orthorhombic Mn3Pt (space group Pmm2, orthorhombic) by ML-DFT-r2SCAN -> μ_0M_s 0.058 T
tetragonal Hf5IrAu2 (space group I4/mcm, tetragonal) by ML-DFT-r2SCAN -> μ_0M_s 0.049 T